These calculated values have been blurred a little, so none is exact.

The approximate r2SCAN functional places the segregation energy at the most favourable site for Ti in the Ni matrix (T = 900 K) at about -0.7 eV.
If you need the pair binding energy for neutral pair from neutral constituents (positive if bound) for the Ta_{Zr}–Ca_{Zr} complex in monoclinic zirconia (P21/c) (remark: the host may rearrange around Ca_Zr(0)), approximate HSE06 gives about 3.06 eV.
For C on O's site next to Ca on Hf's site in monoclinic HfO2 (P21/c), the pair binding energy for C_{O}⁻² + Ca_{Hf}⁻² -> (C_{O}-Ca_{Hf})⁻⁴ (positive if bound) at the approximate PBE0 level of theory is -2.12 eV.
The short answer is that the approximate PBE0 (0/-1) thermodynamic transition level above the valence band edge for the V_{Si}–P_{Si} complex in α-quartz silica (remark: P_Si–v_Si(-1) has rearranged away from the named sites; the host may rearrange around P_Si–v_Si(-1)) is about 3.6 eV.
Result for Zn hopping between interstitial positions in ordered zinc-blende InGaAs2 (2+ charge state), approximate r2SCAN level, upper-bound estimate of the three-dimensional migration energy barrier: 0.53 eV.
[approximate HSE06] The pair binding energy for neutral pair from neutral constituents (positive if bound) for the H_{i}–F_{i} complex in hexagonal gallium nitride (remark: F_i–H_i can rearrange into a lower defect; F_i can rearrange into a lower defect) is 3.9 eV.
For the change in n-type Schottky barrier height for Sn for Si in plane 1 (site 1, with 3 Ti and 3 Si as neighbours) at a contact of amorphous Ti0.50Si0.50 on Si, sample 11, the approximate HSE06 + SOC value is about 0.06 eV.
The table lists the approximate HSE06 change in the band discontinuities ΔEv and ΔEc (In0.25Ga0.75As minus GaAs) for the Bi-on-As substitutional defect at the interface of In0.25Ga0.75As on (001)-oriented GaAs (1.56×10¹⁴/cm²) as about 0.01 eV.
Within the approximate r2SCAN approximation, the E(solute at interface) − E(solute in bulk Si0.5Ge0.5) for the Si0.5Ge0.5/Si(110) heterostructure with an interfacial Ge or Si atom replaced by B (0.6×10¹⁴/cm²) (remark: the alloy is an ordered stand-in) takes the value about 0.00 eV.
For silicon contacted by amorphous Ti0.33Si0.67 (sample 4) with B in place of Si at site 4 of plane 5 (4 neighboring Si atoms), we find the approximate r2SCAN (Ansatz, unrelaxed) change in n-type Schottky barrier height to be 1.0 eV.
Approximate PBE0 predicts the (0/-1) thermodynamic transition level above the valence band edge for the Y_{Hf}–Si_{Hf} complex in zircon-type hafnium silicate to be 1.83 eV.
If approximate HSE06 is used for Si on Hf's site next to interstitial O in monoclinic HfO2 (P21/c), the resulting (+2/+1) thermodynamic transition level above the valence band edge is 0.73 eV.
For Si on Al's site next to interstitial H in rhombohedral LaAlO3 (R-3c) (remark: Si_Al–H_i(+2) is lower with its parts further apart), approximate r2SCAN gives the metastable (+2/+1) thermodynamic transition level above the valence band edge as about 4.9 eV.
Next is the selenium dopant replacing germanium at site 3 of atomic plane 4 (coordinated by 1 Ge and 3 Si) at the interface between Si0.5Ge0.5 and amorphous Ti0.33(Si,Ge)0.67, sample 4, where approximate HSE06 + SOC puts the change in n-type Schottky barrier height at -0.4 eV.
In approximate HSE06, the change in the band discontinuities ΔEv and ΔEc (AlAs minus GaAs) associated with Al- or Ga-site B at the AlAs-on-GaAs(001) interface (1.56×10¹⁴/cm²) is 0.0 eV.
The table lists the approximate r2SCAN partitioning energy (bulk Si minus bulk Si0.75Ge0.25) for Ga in place of Ge or Si at the interface of Si on Si0.75Ge0.25(001) (1.66×10¹⁴ per cm²) (remark: the alloy is an ordered stand-in) as about 0.0 eV.
For the H_{i}–V_{O} complex in zirconium silicate (ZrSiO4) (I41/amd) (remark: the atom fills the vacancy), approximate PBE0 gives the (+1/-1) thermodynamic transition level above the valence band edge as 5.5 eV.
